{"compound": "Mn2TiTa", "space_group": "P4/mmm", "method": "ML-r2SCAN meta-GGA", "estimated energy band gap [eV]": 0.00}
{"compound": "GaMnLaO5", "space_group": "Pbam", "method": "ML-r2SCAN meta-GGA", "incompressibility [GPa]": 172}
{"compound": "MoS2 monolayer/Zr (10-10)", "method": "ML-r2SCAN+rVV10", "W_ad (unrelaxed) [J m-2]": 3.11}
{"compound": "MnZnO2", "space_group": "I-42d", "method": "ML-GW (G₀W₀@r2SCAN)", "estimated energy band gap [eV]": 1.83}
{"compound": "Zr9CoCu2", "space_group": "Im-3", "method": "ML-r2SCAN meta-GGA", "incompressibility [GPa]": 103}
{"compound": "Nb3Mg/a-HfO2 interface", "method": "ML-r2SCAN meta-GGA", "remark": "a learned potential made the glass", "W_sep (unrelaxed) [J m-2]": 2.27}
{"compound": "HoU3Ge3N", "space_group": "R3", "method": "ML-r2SCAN meta-GGA", "shear modulus [GPa]": 52}
{"compound": "interface of In0.125Ga0.875As0.125Sb0.875 with In0.125Al0.875As0.1875Sb0.8125 on InAs(001)", "method": "ML-HSE06 + spin-orbit coupling", "remark": "this method failed a lab check", "CBM of In0.125Al0.875As0.1875Sb0.8125 relative to In0.125Ga0.875As0.125Sb0.875 [eV]": 0.60}
{"compound": "Zr0.3Al0.26La0.24Ba0.2O1.55 glass", "method": "ML-r2SCAN+rVV10", "remark": "a learned potential made the glass", "elastic modulus (E) [GPa]": 83}
{"compound": "Au3V2NbTa6", "space_group": "Pmn21", "method": "ML-r2SCAN meta-GGA", "incompressibility [GPa]": 201}
{"compound": "Rh4RuFe3Ga2", "space_group": "P-3m1", "method": "ML-r2SCAN meta-GGA", "estimated energy band gap [eV]": 0.00}
{"compound": "AgNdTe2", "space_group": "P-421m", "method": "ML-r2SCANh", "high-frequency dielectric constant": 9.1}
{"compound": "interface of InP with In0.0625Al0.9375As0.375Sb0.625 on InP(001)", "method": "ML-HSE06 + spin-orbit coupling", "remark": "this method failed a lab check", "VBM of InP relative to In0.0625Al0.9375As0.375Sb0.625 [eV]": -0.65}
{"compound": "HfPb on amorphous Al2O3 with 7 O/nm² between them", "method": "ML-r2SCAN meta-GGA", "remark": "a learned potential made the glass", "W_sep (unrelaxed) [J m-2]": 2.69}
{"compound": "Se0.46Te0.35Si0.15Ge0.04 glass", "method": "ML-r2SCAN+rVV10", "remark": "a learned potential made the glass", "elastic modulus (E) [GPa]": 14.6}
{"compound": "SnPd2Ge", "space_group": "P21/m", "system": "(1 0 0)-oriented surface", "method": "ML-r2SCAN meta-GGA", "E_ads(S) from r2SCAN [eV]": -0.51}